Predictions of a model fitted to DFT for materials that may not exist (not calculations)

| crystal | functional | interface energy [J/m²] |
|---|---|---|
| Sc deposited on Ge(110) | ML-DFT (r2SCAN) | -3.33 |